# ML estimates for materials that may not exist (not first-principles results)

Calculations on a neutral In vacancy in cubic Cu₆In [Fm3̄m, No. 225] (In-rich) with ML-r²SCAN yield an energy of formation of 1.3 eV.

Calculations on a neutral Pt vacancy in orthorhombic Rb₂PtS₂ [Immm, No. 71] (Pt-rich) with ML-r2SCAN+rVV10 yield an energy of formation of 2.4 eV.